Approximate values: calculated results with some random noise added.

Applied to Co_i diffusion in CdTe (cadmium telluride) (charge state +1, unpaired electrons: 2) (remark: The search reached its limit of time before it had tried every likely hop, so a lower path is likelier than usual), approximate r2SCAN meta-GGA gives the migration barrier (in all three dimensions) as about 0.34 eV.
Result for P6_3mc cadmium selenide (10-10)/P2_1/c zirconia(11-1), approximate r2SCAN+rVV10 with HSE06 band edges level, conduction offset (film less substrate): -1.60 eV.
Result for Ca on Zr's site in monoclinic ZrO2 (P21/c) (remark: the host may rearrange around Ca_Zr(0)), approximate PBE0 level, transition level above valence band (0/-2): about 1.7 eV.
We report the approximate HSE06 hybrid DFT binding energy (positive if they attract) (Fermi level at the valence band's top) for the B_Al–Be_Al pair in AlN (aluminum nitride) (remark: the host may rearrange around B_Al–Be_Al(+1)) as about 0.40 eV.
The approximate PBE0 functional places the transition level above valence band (+1/0) for C on N's site next to interstitial H in wurtzite AlN (P63mc) at about 0.92 eV.
The table lists the approximate r2SCAN+rVV10 work of separation for a film of Cmcm zirconium disilicide (010) on P-6m2 tungsten carbide (10-10) as 4.1 J/m².
For reference, the approximate HSE06 hybrid DFT binding energy (positive if they attract) (between neutral defects) for C on O's site next to Mg on Al's site in α-Al2O3 (R-3c) is about 2.8 eV.
The predicted conduction offset (film less substrate) for Ia-3 dysprosium oxide (110)/Fm-3m zirconia(110) (remark: 4f levels left out), using approximate r2SCAN+rVV10 with HSE06 band edges, is about -0.05 eV.
Going by approximate r2SCAN meta-GGA, the migration barrier (in all three dimensions) for vacancy-assisted diffusion of substitutional F on O sites in bixbyite scandia (charge state +1) (remark: At the highest saddle the closed shell isn't the lowest electronic state) should be 3.1 eV.
Approximate PBE0 transition level above valence band (-4/-5) for the Ta_Hf–Zr_Hf pair in HfO2 (hafnia) (Pca2_1, No. 29) (remark: some electrons of Ta_Hf–Zr_Hf(-4) may be the host's own; some electrons of Ta_Hf–Zr_Hf(-5) may be the host's own; Ta_Hf–Zr_Hf(-5) may not be converged): 6.3 eV.
Approximate r2SCAN meta-GGA | the Ca_Y–Ge_Y pair in cubic yttria (Ia-3, No. 206) | metastable transition level above valence band (-1/-2) | about 2.45 eV
Going by approximate r2SCAN+rVV10 with HSE06 band edges, the hole barrier for the P6_3/mmc chromium aluminum carbide (0001)/I4/mmm barium peroxide (001) interface (remark: this method failed a lab check: a barrier's change between two metals on one substrate) should be 0.8 eV.
The segregation energy per defect obtained with approximate r2SCAN meta-GGA for the Σ13(320) boundary of Cu with S segregated to the compact substitutional site is -0.43 eV.
As for the F_O–N_O pair in argutite (germania) (remark: F_O–N_O(+6) may not be converged; the host may rearrange around F_O–N_O(+6); N_O(+5) can rearrange into a lower defect; N_O(+5) may not be converged; the host may rearrange around N_O(+5)), the binding energy (positive if they attract) (F_O(+1) + N_O(+5) → F_O–N_O(+6)) with approximate r2SCAN meta-GGA comes out at about -1.0 eV.
Approximate r2SCAN meta-GGA | the Ti_Ga–O_i pair in monoclinic gallium(III) oxide | binding energy (positive if they attract) (Ti_Ga(+1) + O_i(0) → Ti_Ga–O_i(+1)) | 0.18 eV
In this work, the partition energy (inside Si less inside Si0.75Ge0.25) for Te in place of Ge or Si at the interface of Si on Si0.75Ge0.25(001) (1.66×10¹⁴ per cm²) (remark: the alloy is an ordered stand-in) at the approximate HSE06 hybrid DFT level is -0.02 eV.
With the approximate HSE06 hybrid DFT functional, the segregation energy (from the interior of Si0.75Ge0.25) for Na_i at the Si/Si0.75Ge0.25(001) heterointerface (1.66×10¹⁴ per cm²) (remark: the alloy is an ordered stand-in) works out to about -0.1 eV.
